However they are worded, all statements below give machine-learned estimates of the named method's results, not calculations or measurements. Some random noise has been added.

For a layer of Ru(0001) on a substrate of α-cristobalite-type SiO2(101) with a sheet density of 1.1e15 C atoms per cm² sandwiched between them (remark: not checked against measurements), the relaxed interfacial work of separation expected from ML-predicted r2SCAN is about 0.1 J/m2.
What does ML-predicted r2SCAN give for the relaxed work of separation (impurity left on the energetically preferred surface) of C54-type TiSi2(010) covered first with O at 8.6 atoms per nm² and then with Os(0001) (remark: not checked against measurements)? 1.6 J/m².
The work of separation (relaxed, with the impurity staying on whichever surface gives the lower energy) obtained with ML-predicted r2SCAN+rVV10 for the interface between Sb(0001) and Sr-ended SrMoO3(001) (cubic perovskite structure) containing H at an areal density of 8.0 nm^-2 (remark: this method has passed no lab check, and failed one on pairs that react) is 0.40 J/m².
The relaxed interfacial work of separation obtained with ML-predicted r2SCAN+rVV10 for Cu(001) bonded to rock salt-type VN(110) with 4.9e14 atoms/cm² of C in between (remark: this method has passed no lab check, and failed one on pairs that react) is 2.6 J/m2.
Using ML-predicted r2SCAN, we find that the work of separation after relaxation for Bi(0001) in contact with OsB2(110) (ruthenium diboride structure) across an interface containing 12.7 atoms/nm² of S (remark: not checked against measurements) is 0.28 J/m².
Method: ML-predicted r2SCAN+rVV10; property: film-substrate work of separation (including relaxation, with the impurity remaining on the surface where it is more stable); structure: Be(0001)/B-ended TaB2(0001) (aluminium diboride structure) with O at 10.4 atoms per nm² between film and substrate (remark: this method has passed no lab check, and failed one on pairs that react); value: 1.7 J/m2.
Applied to TiAl(101) deposited over 4.3 atoms of S per square nanometre on TaB(111) (CrB structure) (remark: this method has passed no lab check, and failed one on pairs that react), ML-predicted r2SCAN+rVV10 gives the relaxed adhesion energy (work per area to split the interface, minimized over which surface keeps the impurity) as 2.2 J/m2.
Using ML-predicted r2SCAN, we find that the relaxed separation energy per unit area for the In(101)/Hf-ended orthorhombic perovskite-type SrHfO3(101) stack with 8.3 Ti atoms per square nanometre between the layers (remark: not checked against measurements) is 1.4 J/m².
Density functional theory with ML-predicted r2SCAN+rVV10 puts the work of separation for Pb(111) on La2SiO5(100) (X1 oxyorthosilicate structure) with B at a coverage of 0.80 ML between them (remark: this method failed a lab check: a work of adhesion's change between two substrates) at about 1.4 J/m2.
Estimated work of separation (relaxed, with the impurity staying on whichever surface gives the lower energy) for Pd(111) on Si3N4(10-10) (β-silicon nitride structure) with F at a coverage of 0.57 ML trapped beneath the film (remark: not checked against measurements) (ML-predicted r2SCAN): 0.01 J/m2.
